Estimated by a model fitted to DFT

PbTe(110) with a HoMg(110) overlayer by surrogate r2SCAN+rVV10 (remark: this method failed a lab check: work of separation) -> work of separation W_sep 1.57 J/m²